ML-r2SCAN+rVV10 predicts that C20H22Ge2O10S2Zn (C2/m, No. 12) has a CBM effective mass of 5 m0.

ML-r2SCAN+U gives Sr3NiPtO6 (R-3c, No. 167) a CBM effective mass of 10 m0.

ML-r2SCAN+U predicts that MnAlF5 (C2/c, No. 15) has a CBM effective mass of 0.6 m0.

ML-r2SCAN+rVV10 gives CaLa4O7 (C2/m, No. 12) a CBM effective mass of 0.9 m0.

ML-r2SCAN+rVV10 predicts that Li3(OsO3)(OH) (P21/m) has a CBM effective mass of 5 m0.

ML-r2SCAN, without spin-orbit coupling, over all directions predicts that Ba2ZrGeO6 (I4/m, No. 87) has a CBM effective mass of 0.9 m0.

ML-r2SCAN+rVV10 gives ZnBiO2Cl (P21/m, No. 11) a CBM effective mass of 0.7 m0.

ML-r2SCAN+U gives SrGd2Al2O7 (I4/mmm) a CBM effective mass of 1.2 m0.